# Output of a DFT surrogate (not calculations)

According to ML-r2SCAN and HSE06, Cd2AlCr3S8 (R-3m) has an α_e of 42 Å³ per formula unit.

At the ML-r²SCAN level, Ca1 Ir1 O6 Ra2 (#225) shows a hole density-of-states effective mass of 4 m_e.